Estimates, from a fitted model

For each compound: ML-estimated band gap [eV]; ML-estimated incompressibility [GPa]; ML-estimated thermal conductivity [W/(m K)]
Cs2Sr3As4O14, 4.70 45 1.40
Rb2LiInBr6, 3.60 17 0.52
Zn0.77S0.7Ga0.23P0.3, 2.76 77 7.1
BiGa3Li4Se8, 1.76 38 1.16
Ta3CsTe2O12, 3.88 76 1.71
RbHg0.1O0.9H, 4.02 21 0.92
Ga5Hg4CsTe12, 1.31 26 0.63
Al1.9In0.1ZnTe4, 2.25 36 2.84
Cs2AgBi0.12Sb0.88Br6, 2.14 23 0.368
Cu0.15Ag0.05Bi2Te2Se (space group R-3m, no. 166), 0.39 37 0.67
CsTl0.84Cl2.76Sb0.24 (space group Fm-3m), 2.66 16 0.261
Bi1.54In0.46Se3, 0.60 41 0.56
Gd4Ge3Se12 (space group P21/c, no. 14), 1.61 47 0.98
Be0.0375Cd0.7125In2.1Ag0.2S4, 2.01 67 1.79
Bi0.78Sb1.22Te3, 0.15 39 1.20
Zn5Tl3AlSe8, 2.11 37 0.65
SmYbKCsS4, 2.66 46 1.46
Ba2H8RuO8 (space group P21/c, no. 14), 2.16 38 1.24
Cd0.89Mn0.11Se, 1.97 52 2.74
Cd2GeSe4, 1.83 39 1.35
LaCa2B2NO9, 4.64 90 1.87
CsAg5Te2.9O0.1, 0.66 33 0.170
MnBaTeO6, 2.38 90 3.43
CsSn0.81Ge0.19Br3, 1.88 17 0.433
B2Sc2O5F2, 6.44 120 7.3
Ga1.7Co0.3O3, 3.52 200 6.3
ZrErS4, 1.77 71 1.48
Ga0.95In0.05H6C2SeCl3, 3.45 9 1.13
CuAl0.19Ga0.81Te2, 1.40 52 4.09
SbTeBr, 1.35 23 1.04
Eu0.92Ca0.08Mn2As2, 0.76 49 4.01
CrTeAgSe, 0.28 52 0.489